Q: What does ML-DFT (r2SCAN) give for ZrAuGa (P-6m2)?
A: The real part of the dielectric function at 633 nm is 8.

Q: What does ML-DFT (r2SCAN) give for Mn7Zn8Ga12Ag4 (I4/mmm)?
A: The real part of the dielectric function at 633 nm is -5.

Task: estimate the ML-DFT (r2SCAN) result for Al4HfPt5 (P4/mmm).
Answer: real part of the dielectric function at 633 nm -7

Task: estimate the ML-DFT (r2SCAN) result for CaLa3Au (P21/m).
Answer: real part of the dielectric function at 633 nm -11

Task: estimate the ML-DFT (r2SCAN) result for LaPtC2 (Amm2).
Answer: real part of the dielectric function at 633 nm 8

Task: estimate the ML-r²SCAN+rVV10 result for AlGa2S4 (P-42m).
Answer: real part of the dielectric function at 633 nm 3

Task: estimate the ML-DFT (r2SCAN) result for Y3B6Ga2 (P212121).
Answer: real part of the dielectric function at 633 nm 3

Q: What does ML-DFT (r2SCAN) give for Hf8CuPd3Rh2 (Cm)?
A: The real part of the dielectric function at 633 nm is -2.

Q: What does ML-r²SCAN+rVV10 give for ZnLa2SnO (P4/mmm)?
A: The real part of the dielectric function at 633 nm is 2.

Task: estimate the ML-DFT (r2SCAN) result for Sc5ZrAl4 (P4/mmm).
Answer: real part of the dielectric function at 633 nm -1

Q: What does ML-r²SCAN+rVV10 give for Ca2Zn2As3 (Cmcm)?
A: The real part of the dielectric function at 633 nm is 12.

Task: estimate the ML-DFT (r2SCAN) result for Zr6SiSb2 (Cm).
Answer: real part of the dielectric function at 633 nm -1

Q: What does ML-DFT (r2SCAN) give for Hf2TiW3 (P63/mmc)?
A: The real part of the dielectric function at 633 nm is 4.

Task: estimate the ML-DFT (r2SCAN) result for Y7Zr2Co3GePd2 (Immm).
Answer: real part of the dielectric function at 633 nm 1

Q: What does ML-DFT (r2SCAN) give for Sc6FeSi2 (C2/m)?
A: The real part of the dielectric function at 633 nm is 2.

Task: estimate the ML-DFT (r2SCAN) result for SrIrPd2 (Cmcm).
Answer: real part of the dielectric function at 633 nm -3